# Predictions of a model fitted to DFT for possibly hypothetical materials (not first-principles results)

[ML-DFT-HSE06] SrEuH2Br2 (space group P4mm): predicted band gap = 2.84 eV
[an ML model of the study of adsorption in HSE06 (starting from r²SCAN+rVV10's structures)] Pd(SOSe)2 (100) (space group P-1): adsorption energy of H by HSE06 = 0.25 eV
[ML-DFT-r2SCAN] LiIn2Se3 (space group P3m1): predicted band gap = 0.00 eV
[ML-DFT-r2SCAN] CrUSe3 (space group Pnma): predicted band gap = 0.00 eV
[ML-DFT-r2SCAN] Mg4Fe2Ru3 (space group P-3m1): plasma frequency = 3.34 eV
[ML-r²SCAN+rVV10] Si0.37Ti0.36Zr0.27O2 glass (remark: a learned potential made the glass): Young's modulus = 92 GPa
[ML-DFT-r2SCAN] Ca6La(CN2)2N3 (space group P2_12_12): formation energy = -1.04 eV/atom
[ML-DFT-r2SCAN] Lu2SnO5 (001) (space group Pnma), from the bulk band edges: ionization potential = 6.66 eV
[ML-DFT-r2SCAN] hafnium metal (space group P6_3/mmc), isolated Cu solute atom: heat of solution from its element = 0.66 eV
[ML-r²SCAN+rVV10 with HSE06 band edges] Au(111)–AlN(10−10) interface: electron barrier = 3.37 eV
[ML-r²SCAN+rVV10 with HSE06 band edges] Imma MgB7(011)/R3m BaTiO3(11-20) stack: valence offset (film less substrate) = 2.63 eV
[ML-DFT-PBEsol] Al2Cu18AgSnO2 (space group P-6m2): resistivity at 300 K = 11.5 μΩ cm
[ML-DFT-r2SCAN] crystalline Zr3Mo on amorphous HfSiO4 (remark: a learned potential made the glass; this method failed a lab check): effective work function = 3.90 eV
[ML-r²SCAN+rVV10] Al3Sc(111)–Sc2O3(110) interface (remark: this method failed a lab check): work of separation = 1.14 J/m²
[ML-DFT-HSE06] Na4V2FeO5F3 (space group C2/m): electronic permittivity = 3.56
[ML-DFT-r2SCAN] Te31Se29Ge21As19 glass (remark: a learned potential made the glass): static dielectric constant = 15.1
[ML-DFT-r2SCAN] Y2RuAl3 (space group R-3m): plasma frequency = 4.06 eV
[ML-r²SCAN+rVV10] Sb(0001)–Ru-terminated RuSi(111) interface (remark: this method failed a lab check): work of separation = 1.37 J/m²
[ML-r²SCAN+rVV10] AgBi4Te2 (space group P-3m1): plasma frequency = 1.94 eV
[ML-DFT-r2SCAN] inverse spinel magnesium ferrite (210) (space group P4_122): surface energy = 1.55 J/m2
[an ML model of a dielectric-dependent hybrid + spin-orbit coupling] NaTaxNb1−xO3 (x = 0.75)/Sr0.5Pb0.5Hf0.75Ge0.25O3 heterojunction, coherently strained to (001)-oriented SrTiO3 (remark: this method failed a lab check): electron barrier from the first layer into the second = 1.11 eV
[ML-r²SCAN+rVV10 with HSE06 band edges] ZnCl2 (space group Ibam), Pd on Zn's site (remark: further charges may be stable): transition level above valence band (0/-1) = 3.66 eV
[ML-r²SCAN on a learned potential's paths] Ag6In (space group C2/m), migration of the Ag interstitial, path: the easiest: migration barrier = 0.07 eV
[ML-r²SCAN with HSE06 band edges] LiTa3O8 (space group C2/c), substitutional W impurity at the Ta site (remark: further charges may be stable): transition level above valence band (+1/0) = 3.89 eV
[ML-DFT-r2SCAN] Y2CoNi2Ge6Pd2 (space group Pm-3m): formation energy = -0.54 eV/atom
[ML-r²SCAN+rVV10] B2O3-doped BaO glass (16.3 mol% B2O3) (remark: a learned potential made the glass): Young's modulus = 39.3 GPa
[ML-DFT-r2SCAN] MgTiCo2Ru6N2 (space group Pmm2): plasma frequency = 3.03 eV
[ML-DFT-r2SCAN] Hf0.92Y0.08OxNy glass (N/(N+O) = 0.47) (remark: a learned potential made the glass): static dielectric constant = 24.4
[ML-r²SCAN+rVV10] bilayer Li2CrSe4 (remark: this method failed a lab check): work of separation = 0.302 J/m²
[ML-DFT-r2SCAN] Cd in Al at 800 K: free energy of segregation to grain boundaries = -0.37 eV
[ML-HSEsol] Bi6WO12 (space group R-3): predicted band gap = 3.29 eV
[ML-DFT-HSE06] Ca3NiHg4O8 (space group P2_1/c): electronic permittivity = 4.29